Predictions of a model fitted to DFT for known or invented materials.

HfRbNOF6 (P3m1, no. 156)
functional: ML-r²SCAN+rVV10
energy distance from the lowest conduction band to the next: 0.0 eV

RhTe6Cl3 (R-3c, no. 167)
functional: ML-r²SCAN+rVV10
energy distance from the lowest conduction band to the next: 0.1 eV